Calculated results with some random noise added

approximate HSE06 predicts that the S-Cu pair (S(As)–Cu(Ga)) in ZB gallium monoarsenide has an association energy (Cu(Ga)⁻ + S(As)⁺ → (Cu(Ga)-S(As))⁰, positive if bound) of 0.67 eV.

approximate HSE06 gives the vacancy-N pair (V(Mo)–N(S)) in 2H-moly disulfide (remark: N_S–v_Mo can rearrange into a lower defect) an association energy (neutral pair from neutral constituents, positive if bound) of 1 eV.

approximate HSE06 gives the H-H pair (Hᵢ–Hᵢ) in monoclinic hafnium(IV) oxide [P2₁/c] an association energy (Hᵢ⁺ + Hᵢ⁺ → (Hᵢ-Hᵢ)²⁺, positive if bound) of -0.29 eV.

approximate r2SCAN predicts that interstitial Pd diffusion in bulk 2H-tungsten(IV) selenide (net charge 0) has a migration energy for two-dimensional diffusion in the (0 0 1) plane of 0.84 eV.

approximate HSE06 predicts that Si on C's site next to interstitial H in 4H-SiC [P63mc] has a (+/−) level relative to the valence band maximum of 1.59 eV.

approximate HSE06 predicts that As on N's site next to C on N's site in wurtzite GaN [P63mc] has a (3+/2+) level's depth below the conduction band minimum of 2.91 eV.

approximate HSE06 predicts that the Zr-La pair (Zr(Al)–La(Al)) in α-aluminum(III) oxide has a (2+/+) level relative to the valence band maximum of 0.71 eV.

approximate HSE06 gives Al on Hf's site next to W on Hf's site in HfZrO4 [Pc] (an ordered alloy) an association energy (neutral pair from neutral constituents, positive if bound) of 2.87 eV.

approximate r2SCAN gives Ni migration by the interstitial mechanism in Si2N2O [Cmc21] (orthorhombic, charge 0) an Em along [0 0 1] of 0.53 eV.

approximate HSE06 gives the Ca-Al pair (Ca(Zr)–Al(Zr)) in monoclinic zirconium(IV) oxide [P2₁/c] (remark: the host may rearrange around Al_Zr–Ca_Zr(0); the host may rearrange around Al_Zr–Ca_Zr(-1)) an acceptor ionization energy (0/−) of 0.69 eV.

approximate HSE06 gives the vacancy-B pair (V(Ge)–B(Si)) in zinc-blende Si₀.₅Ge₀.₅ (an ordered alloy) (remark: B_Si–v_Ge(+1) can rearrange into a lower defect; B_Si–v_Ge(0) can rearrange into a lower defect; at or just beyond a band edge in HSE06) a (+/0) level relative to the valence band maximum of -0.01 eV.

approximate HSE06 gives P on Si's site next to a vacancy of Si in HfSiO4 [I41/amd] (remark: P_Si–v_Si(+1) can rearrange into a lower defect; P_Si–v_Si can rearrange into a lower defect) a (+/0) level relative to the valence band maximum of 2.07 eV.

approximate r2SCAN predicts that diffusion of the F(O)-V(O) complex in rutile germanium(IV) oxide (triply positive) (remark: The guest and the vacancy have formal charges of one sign, so they may repel, and be kept together only by the definition) has an Em along [0 0 1] of 1.72 eV.

approximate HSE06 gives the O-vacancy pair (Oᵢ–V(Si)) in beta-trisilicon tetranitride [P6₃/m] (remark: v_Si–O_i(-4) may not be converged; v_Si–O_i can rearrange into a lower defect; v_Si can rearrange into a lower defect; the host may rearrange around O_i(-2)) an association energy (V(Si)²⁻ + Oᵢ²⁻ → (V(Si)-Oᵢ)⁴⁻, positive if bound) of -0.55 eV.

approximate HSE06 gives interstitial Na diffusion in rhombohedral yttrium oxide fluoride (singly positive) a migration energy for two-dimensional diffusion in the (0 0 1) plane of 3.38 eV.

approximate HSE06 predicts that C substituting for N (C(N)) in h-boron nitride [P6₃/mmc] has an acceptor ionization energy (0/−) of 2.82 eV.

approximate HSE06 gives the Sn-N pair (Sn(In)–N(O)) in indium gallium zinc oxide [P2/m] (an ordered alloy) an association energy (neutral pair from neutral constituents, positive if bound) of 1.37 eV.

approximate HSE06 predicts that the vacancy-N pair (V(O)–N(O)) in C-type scandium sesquioxide has a donor ionization energy (+/0) of 1.94 eV.

approximate HSE06 predicts that interstitial Mo diffusion in zinc-blende boron monoarsenide (net charge 0) (remark: In r2SCAN the search met a form with two or more host atoms on other elements' sites, 2.7 eV under the path's top) has a 3D migration barrier of 3.48 eV.

approximate HSE06 predicts that the Sc-Be pair (Sc(Al)–Be(Al)) in w-aluminium nitride has an association energy (neutral pair from neutral constituents, positive if bound) of -0.05 eV.

approximate r2SCAN predicts that diffusion of the F(O)-V(O) complex in zircon-type ZrSiO₄ (singly positive) (remark: At the highest saddle the closed shell isn't the lowest electronic state) has a 3D migration barrier of 3.99 eV.

approximate HSE06 gives the Cl-Cl pair (Cl(Te)–Cl(Te)) in sphalerite zinc telluride (remark: the host may rearrange around Cl_Te–Cl_Te(-2); the host may rearrange around Cl_Te(-1)) an association energy (Cl(Te)⁻ + Cl(Te)⁻ → (Cl(Te)-Cl(Te))²⁻, positive if bound) of 0.21 eV.

approximate HSE06 gives the Li-Li pair (Li(Ga)–Li(Ga)) in monoclinic gallium sesquioxide an association energy (neutral pair from neutral constituents, positive if bound) of 2.16 eV.

approximate HSE06 predicts that the F-Al pair (F(O)–Al(Mg)) in magnesium monoxide [Fm3̄m] has an association energy (Al(Mg)⁺ + F(O)⁺ → (Al(Mg)-F(O))²⁺, positive if bound) of -0.94 eV.

approximate r2SCAN gives interstitial Si diffusion in wurtzite beryllium monoxide (net charge +4) (remark: In r2SCAN another form that isn't compact lies up to 0.5 eV below the one that the barrier counts from) a migration energy for two-dimensional diffusion in the (0 0 1) plane of 2.85 eV.

approximate r2SCAN predicts that diffusion of the Cl(O)-V(O) complex in anatase titanium(IV) oxide (triply positive) (remark: The r2SCAN search in 96 sites also met a path whose top is at only about 1.5 eV) has a 3D migration barrier of 2.01 eV.

approximate HSE06 predicts that interstitial Hf diffusion in rhombohedral lanthanum aluminium oxide (doubly positive, unpaired electrons: 2) (remark: In HSE06 the form with 0 unpaired electrons is 0.05 eV lower, and its own barrier is 2.66 eV) has a 3D migration barrier of 2.58 eV.

approximate HSE06 predicts that Sn on In's site next to a vacancy of In in bixbyite In2O3 [Ia-3] has an association energy (neutral pair from neutral constituents, positive if bound) of 0.89 eV.

approximate HSE06 gives Cl on Se's site next to a vacancy of Zn in zinc-blende ZnSe [F-43m] an association energy (Fermi energy at mid-gap, positive if bound) of 1.41 eV.

approximate HSE06 predicts that Sn migration by the interstitial mechanism in C [Fd-3m] (diamond-cubic, charge +2) (remark: r2SCAN's barrier changed by -0.55 eV from the smaller supercell to the larger, so it may not be converged in the cell's size; In r2SCAN a form with the displaced host atom further from the guest, or the host further rearranged, lies up to 0.5 eV below the lowest compact form) has a 3D migration barrier of 4.33 eV.

approximate HSE06 gives the Ni-Ge pair (Niᵢ–Ge(Si)) in diamond cubic elemental silicon (remark: Ge_Si–Ni_i(0) is lower with its parts further apart) an association energy (Fermi energy at the conduction band edge, positive if bound) of -0.12 eV.

approximate r2SCAN gives diffusion of the Ti(Cu)-V(Cu) complex in fcc copper a 3D migration barrier of 0.76 eV.